Estimates, from a fitted model

# ML-estimated maximum zone-centre phonon frequency [cm⁻¹]; ML-estimated enthalpy of formation ΔH_f [eV per atom]
Mg3Ga4O9 722, -2.60
V4GeTe8 284, -0.45
SnZrRb2F8 545, -3.28
Sr2Fe0.2Ni0.8TeO6 755, -2.27
Tl0.5BPb0.5 805, 0.28
FeScCa2O5 724, -3.03
niobium monoselenide (NbSe) 263, -0.78
BiGdSrO4 606, -2.71
NdCo3B4S12 871, -0.80
BaSbS3 363, -1.20
Cs2Sn0.7Hf0.3F6 589, -3.18
SrO0.95S0.05 297, -3.05
Nb2S2O11 1238, -2.07
LaCl3O9 1090, -0.79
As0.93InSb0.07 221, -0.28
OTeTi 561, -1.96
Co6Ta6S5 424, -0.65
Rb2Fe(WO4)2 957, -2.19
FeBi2S4 324, -0.42
TiGeTe4 283, -0.49
Co3Ta2BaO9 822, -2.46
WAlKO4 932, -2.60
Fe2P9Ta 522, -0.49
RuMo 190, -0.01